Machine-learning estimates, not calculations

* P-6m2 TaN(11-20) on I-4 Ti3Ge(110): estimated r2SCAN+rVV10 interfacial work of separation 4.07 J m-2
* film of Ni(001) on HfC(110): estimated r2SCAN+rVV10 (remark: this method has passed no lab check, and failed one on pairs that react) interfacial work of separation 4.67 J m-2
* MoTe<sub>2</sub>(0001) [P6<sub>3</sub>/mmc] on a BaGeF<sub>6</sub>(11-20) [R-3m] substrate: estimated r2SCAN+rVV10 interfacial work of separation 0.21 J m-2
* PdGa(100) [P2<sub>1</sub>3] on a Ca<sub>3</sub>PN(100) [Pm-3m] substrate: estimated r2SCAN+rVV10 (remark: this method failed a lab check: work of separation) interfacial work of separation 1.63 J m-2
* MgV<sub>2</sub>O<sub>6</sub>(001) [C2/m] on an AgCl(110) [Fm-3m] substrate: estimated r2SCAN+rVV10 interfacial work of separation 0.44 J m-2
* Sn(100) [I4<sub>1</sub>/amd] on a SrTl(100) [Pm-3m] substrate: estimated r2SCAN+rVV10 interfacial work of separation 1.52 J m-2
* Pt(100) [Fm-3m] on an AuSn(10-11) [P6<sub>3</sub>/mmc] substrate: estimated r2SCAN+rVV10 interfacial work of separation 3.36 J m-2
* Tl(0001) on Si-ended Ti3SiC2(0001) (312 MAX structure): estimated r2SCAN+rVV10 (remark: this method has passed no lab check, and failed one on pairs that react) interfacial work of separation 1.31 J m-2
* I4/m Nb5Se4(100) on Fd-3m YNi2(100): estimated r2SCAN+rVV10 interfacial work of separation 1.57 J m-2
* HfH<sub>2</sub>(101) [I4/mmm] on a RuAl<sub>2</sub>(101) [Fddd] substrate: estimated r2SCAN+rVV10 (remark: this method failed a lab check: work of separation) interfacial work of separation 2.62 J m-2
* Ni<sub>3</sub>S<sub>2</sub>(10-11) [R32] on an YbIn(110) [Pm-3m] substrate: estimated r2SCAN+rVV10 interfacial work of separation 1.85 J m-2
* AgCu<sub>2</sub>PS<sub>4</sub>(010) [Pmn2<sub>1</sub>] on a CaPtO<sub>3</sub>(010) [Cmcm] substrate: estimated r2SCAN+rVV10 interfacial work of separation 0.91 J m-2
* Pnma CaZrO3(010) on Pm-3m LaAlO3(110): estimated r2SCAN+rVV10 interfacial work of separation 2.08 J m-2
* Fd-3m LuIr2(111) on Fd-3m HfW2(111): estimated r2SCAN+rVV10 interfacial work of separation 6.76 J m-2
* P4/mmm K2PtCl4(001) on F-43m BP(100): estimated r2SCAN+rVV10 interfacial work of separation 0.32 J m-2
* NbB(001) [Cmcm] on a ZrB<sub>2</sub>(0001) [P6/mmm] substrate: estimated r2SCAN+rVV10 interfacial work of separation 5.2 J m-2
* film of TiAl(101) on LiGaO<sub>2</sub>(010): estimated r2SCAN+rVV10 (remark: this method failed a lab check: a work of adhesion's change between two substrates) interfacial work of separation 2.32 J m-2
* I4/mmm MoSi2(001) on Fm-3m InTe(100): estimated r2SCAN+rVV10 interfacial work of separation 1.37 J m-2
* BaNb<sub>4</sub>O<sub>6</sub>(100) [P4/mmm] on an Al(100) [Fm-3m] substrate: estimated r2SCAN+rVV10 interfacial work of separation 2.07 J m-2
* I41md NbAs(001) on P4/mbm Hf3Ge2(110): estimated r2SCAN+rVV10 interfacial work of separation 4.21 J m-2
* ZnS(110) [F-43m] on an AlNbO<sub>4</sub>(20-1) [C2/m] substrate: estimated r2SCAN+rVV10 interfacial work of separation 0.39 J m-2
* Re(0001) [P6<sub>3</sub>/mmc] on a MnSb(10-10) [P6<sub>3</sub>/mmc] substrate: estimated r2SCAN+rVV10 interfacial work of separation 2.66 J m-2
* IrGe(001) [Pnma] on a SrHCl(001) [P4/nmm] substrate: estimated r2SCAN+rVV10 (remark: this method failed a lab check: work of separation) interfacial work of separation 0.33 J m-2
* C2/m Ni3Sn4(100) on C2/c BiVO4(010): estimated r2SCAN+rVV10 (remark: this method failed a lab check: work of separation) interfacial work of separation 1.28 J m-2